Surrogate-model predictions

I4/mmm KrF$_2$(101)/Pmn2$_1$ Cu$_3$AsS$_4$(010) junction | ML-estimated r2SCAN+rVV10 | work of separation 0.7 J/m²
Fd-3m ZrW2(110) on Fd-3m TiW(100) [bcc (100)] | ML-estimated r2SCAN+rVV10 | work of separation 5.04 J/m²
Pm-3m LaZn(110) on C2/m CuAl(10-1) | ML-estimated r2SCAN+rVV10 | work of separation 2.39 J/m²
P6$_3$/mmc Co(0001)/Pm-3m CuAu$_3$(111) junction | ML-estimated r2SCAN+rVV10 | work of separation 3.15 J/m²
Pm-3m CsCl(100)/P4/nmm AgLaOS(102) junction | ML-estimated r2SCAN+rVV10 | work of separation 0.49 J/m²
Co(0001) on a Ti-terminated Ti$_2$AlN(0001) substrate | ML-estimated r2SCAN+rVV10 (remark: this method has passed no lab check, and failed one on pairs that react) | work of separation 5.26 J/m²
Fd-3m LiGa(100)/P4/mmm TiAlN$_2$(110) [rock salt (100)] junction | ML-estimated r2SCAN+rVV10 | work of separation 1.29 J/m²
Pm-3m TiIr$_3$(100)/P4/mmm TiAl(001) junction | ML-estimated r2SCAN+rVV10 | work of separation 7.49 J/m²